Surrogate-model predictions

When NbRh3(111) grown on FePt(101) is calculated with surrogate r2SCAN+rVV10, the work of separation is 4.65 J/m².
When HoMg(110) grown on CdP2(100) is calculated with surrogate r2SCAN+rVV10 (remark: this method failed a lab check: work of separation), the work of separation is 1.83 J/m².
We ran surrogate r2SCAN+rVV10 on Sc2S3(001) grown on NaAlF4(010) and found that its work of separation is 0.5 J/m².
We ran surrogate r2SCAN+rVV10 on Fm-3m Pt(111) on P63/mmc WB2(0001) and found that its work of separation is 5.47 J/m².